Machine-learning estimates, not calculations

estimated r2SCAN+rVV10 predicts that Al (100) (Fm-3m) deposited on NdN (100) (Fm-3m) (remark: this method failed a lab check: work of separation) has a W_sep of 1.3 J/m^2.

estimated r2SCAN+rVV10 predicts that ScPt3 (100) (Pm-3m) deposited on BN (100) (F-43m) (remark: this method failed a lab check: work of separation) has a W_sep of 2.9 J/m^2.

estimated r2SCAN+rVV10 predicts that TiSe2 (0001) (P-3m1) deposited on YSi2 (10-10) (P6/mmm) has a W_sep of 0.4 J/m^2.

estimated r2SCAN+rVV10 predicts that Pm-3m YPd3(100) on Fm-3m Li2S(111) (remark: this method failed a lab check: work of separation) has a W_sep of 1 J/m^2.

estimated r2SCAN+rVV10 predicts that Fd-3m LuRh2(100) on Pm-3n Nb3Au(100) has a W_sep of 5.1 J/m^2.

estimated r2SCAN+rVV10 predicts that P63/mmc Mo2GaC(0001) on P6/mmm YCu5(10-10) has a W_sep of 3.7 J/m^2.

estimated r2SCAN+rVV10 predicts that Cu3Au (111) (Pm-3m) deposited on Ir2P (100) (Fm-3m) has a W_sep of 3.8 J/m^2.

estimated r2SCAN+rVV10 predicts that Fm-3m Cu(110) on P42/mmc PtS(100) (remark: this method failed a lab check: work of separation) has a W_sep of 2.6 J/m^2.

estimated r2SCAN+rVV10 gives LiCl (100) (Fm-3m) deposited on AlAs (100) (F-43m) a W_sep of 0.3 J/m^2.

estimated r2SCAN+rVV10 predicts that LaPt2 (111) (Fd-3m) deposited on BaMoO3 (111) (Pm-3m) has a W_sep of 3.9 J/m^2.

estimated r2SCAN+rVV10 predicts that Sr3As4 (110) (Fdd2) deposited on AuI (001) (P4_2/ncm) has a W_sep of 0.3 J/m^2.

estimated r2SCAN+rVV10 gives W (110) (Pm-3n) deposited on FeGa3 (101) (P4_2/mnm) (remark: this method failed a lab check: work of separation) a W_sep of 4.4 J/m^2.

estimated r2SCAN+rVV10 gives CuPN2 (101) (I-42d) deposited on BaO (100) (Fm-3m) a W_sep of 1.6 J/m^2.

estimated r2SCAN+rVV10 predicts that V3Sb (100) (Pm-3n) deposited on YRh2 (100) (Fd-3m) has a W_sep of 4 J/m^2.

estimated r2SCAN+rVV10 gives HfMo2 (100) (Fd-3m) deposited on NdMg2 (100) (Fd-3m) a W_sep of 3.1 J/m^2.

estimated r2SCAN+rVV10 predicts that Mg (10-10) (P6_3/mmc) deposited on Y2SiO5 (11-1) (C2/c) (remark: this method failed a lab check: work of separation) has a W_sep of 0.9 J/m^2.

estimated r2SCAN+rVV10 gives Cmcm NiB(010) on Fm-3m Co(111) a W_sep of 3.8 J/m^2.

estimated r2SCAN+rVV10 predicts that Pm-3m LaCd(110) on Fm-3m La(111) has a W_sep of 1.7 J/m^2.

estimated r2SCAN+rVV10 gives I41/amd CaCrO4(101) on R-3c Ga2O3(10-11) a W_sep of 0.8 J/m^2.

estimated r2SCAN+rVV10 predicts that ScF3 (110) (Pm-3m) deposited on SrTiO3 (100) (Pm-3m) has a W_sep of 0.8 J/m^2.

estimated r2SCAN+rVV10 gives MoSi2 (101) (I4/mmm) deposited on Tc (10-10) (P6_3/mmc) a W_sep of 4.8 J/m^2.

estimated r2SCAN+rVV10 gives Nb4AlC3 (0001) (P6_3/mmc) deposited on RuAl2 (001) (Fddd) (remark: this method failed a lab check: work of separation) a W_sep of 4.3 J/m^2.

estimated r2SCAN+rVV10 predicts that Sr4P2O (101) (I4/mmm) deposited on AlPO4 (0001) (P3_121) has a W_sep of 2.2 J/m^2.

estimated r2SCAN+rVV10 predicts that AlTi4N3 (0001) (P6_3/mmc) deposited on InGaSb2 (001) (P-4m2) [zincblende (100)] (remark: this method failed a lab check: work of separation) has a W_sep of 2.9 J/m^2.

estimated r2SCAN+rVV10 predicts that I41/amd ScVO4(110) on R-3m CuInO2(01-12) has a W_sep of 0.9 J/m^2.

estimated r2SCAN+rVV10 predicts that P-6m2 WC(10-10) on Fd-3m MgRh2O4(110) (remark: this method failed a lab check: work of separation) has a W_sep of 3 J/m^2.

estimated r2SCAN+rVV10 gives ZnTiO3 (10-14) (R-3) deposited on CsAu (110) (Pm-3m) a W_sep of 0.5 J/m^2.

estimated r2SCAN+rVV10 gives P6/mmm SrAg5(11-21) on Pm-3m ScRh3(111) a W_sep of 2.5 J/m^2.

estimated r2SCAN+rVV10 predicts that Ni (111) (Fm-3m) deposited on ZrSi2 (021) (Cmcm) has a W_sep of 3.6 J/m^2.

estimated r2SCAN+rVV10 gives Ag3Sn (100) (Pmmn) deposited on CaPdF6 (01-12) (R-3) (remark: this method failed a lab check: work of separation) a W_sep of 1 J/m^2.

estimated r2SCAN+rVV10 predicts that Cu (100) (Fm-3m) deposited on ErSb (100) (Fm-3m) has a W_sep of 1.9 J/m^2.

estimated r2SCAN+rVV10 predicts that F-43m BN(110) on P21/m ZrS3(001) has a W_sep of 0.4 J/m^2.